Crystal & Space group & System & Method & Remark & Result \\
\hline
Sr4Ta2O9 & P63/m & Mo on Ta's site & ML-r²SCAN with HSE06 band edges & further charges may be stable & E(1+/0) - E_VBM 3.61 eV \\
β-AlGaO3/β-Ga2O3 (substrate: β-Ga2O3(−201)) & - & - & an ML model of a dielectric-dependent hybrid + spin-orbit coupling & this method failed a lab check & VBM of β-AlGaO3 relative to β-Ga2O3 -0.18 eV \\
La3NSe3 & Pnma & - & ML-HSE06 hybrid DFT & - & ΔHf -2.11 eV per atom \\
Bi2SSe2 & R3m & - & ML-HSE06 hybrid DFT & - & high-frequency relative permittivity 13.7 \\
Ga0.0625Al0.9375As0.5625P0.4375/Al0.375Ga0.625As0.5P0.5 on AlP0.75Sb0.25(001) & - & - & ML-HSE06 + spin-orbit coupling & this method failed a lab check & VBM of Ga0.0625Al0.9375As0.5625P0.4375 relative to Al0.375Ga0.625As0.5P0.5 -0.32 eV \\
NaClF2 & R-3m & (01-15) surface, from the bulk band edges & ML-r2SCAN meta-GGA & - & E_vac − E_VBM 7.39 eV \\
Mg (magnesium) & #141 & single aluminum impurity atom & ML-r2SCAN meta-GGA & - & solution energy relative to the elemental solute -0.01 eV \\
As10Ba3Ce5Sr2 & #148 & - & ML-r²SCAN+rVV10 & - & isotopically pure average lattice thermal conductivity at 300 K (r2SCAN, BTE) 4.2 W/mK \\
non-crystalline Ag21P8Te71 (at.%) & - & - & ML-r²SCAN with HSE06's shift & a learned potential made the glass; this method failed a lab check & predicted optical band gap (Tauc) 0.34 eV \\
Cl4Cs6Se & #167 & - & ML-r²SCAN+rVV10 & - & rigidity modulus 6.4 GPa \\
(1-11) NbO13TeTi3Zn3 surface & #2 & - & an ML model of the study of adsorption in HSE06 (starting from r²SCAN's structures) & - & E_ads of OH (HSE06) 0.04 eV \\
(100) RbTe3 surface & #12 & - & ML-r²SCAN+rVV10 & - & WF 4.36 eV \\